Machine-learning estimates, not calculations

At the ML-estimated HSE level, the Al-Nb pair (AlSi–NbSi) in diamond cubic Si (space group Fd-3m, no. 227) shows an Eb (neutral pair from neutral constituents, positive if bound) of 1.66 eV.
According to ML-estimated HSE, Au on Si's site next to interstitial C in 4H-SiC (space group P63mc) has an Eb ((Au(Si)-C(i))[-] formed from Au(Si)[-] + C(i)[0], positive if bound) of 2.81 eV.
At the ML-predicted HSE level, the In-Si pair (InHf–SiO) in HfO2 (space group Pca21, no. 29) shows an Eb ((In(Hf)-Si(O))[2-] formed from In(Hf)[-] + Si(O)[-], positive if bound) of 0.31 eV.
At the surrogate HSE level, the Ta-Ti pair (TaGa–TiGa) in wurtzite GaN shows an Eb ((Ta(Ga)-Ti(Ga))[0] formed from Ta(Ga)[0] + Ti(Ga)[0], positive if bound) of 0.46 eV.